amorphous Ge47Ga10Se29Te14 by ML-r2SCAN+D3 (remark: a learned potential made the glass) -> predicted gap without tail states 1.3 eV
Ge23Si11As14S52 glass (at.%) by ML-r2SCAN+D3 (remark: a learned potential made the glass) -> predicted gap without tail states 2.0 eV
Si0.66Y0.34O1.59N0.16 glass by ML-r²SCAN (remark: a learned potential made the glass) -> predicted gap with tail states 4.1 eV
La0.5Si0.35Ta0.15O1.35N0.32 glass by ML-HSE (remark: a learned potential made the glass) -> predicted gap with tail states 4.3 eV
La2O3–SiO2–Ta2O5 glass (44.2 mol% La2O3, 45 mol% SiO2, 10.9 mol% Ta2O5) by ML-HSE (remark: a learned potential made the glass) -> predicted gap with tail states 5.4 eV
amorphous Al50Sr40Si10 oxide by ML-HSE (remark: a learned potential made the glass) -> predicted gap with tail states 4.9 eV
amorphous Si40Al38La22 oxide by ML-HSE (remark: a learned potential made the glass) -> predicted gap with tail states 5.6 eV
amorphous Sb46Ti35Mg19 oxide by ML-r²SCAN (remark: a learned potential made the glass) -> predicted gap with tail states 2.9 eV
Ga8Ge55Si11Te26 glass (at.%) by ML-r2SCAN+D3 (remark: a learned potential made the glass) -> predicted gap without tail states 1.2 eV
Ga5Ge25Sb5S65 glass (at.%) by ML-r2SCAN+D3 (remark: a learned potential made the glass) -> predicted gap without tail states 2.3 eV
As11Sb22Te67 glass (at.%) by ML-r2SCAN+D3 (remark: a learned potential made the glass) -> predicted gap without tail states 0.9 eV
amorphous Si23Sb12S65 by ML-HSE (remark: a learned potential made the glass) -> predicted gap without tail states 3.1 eV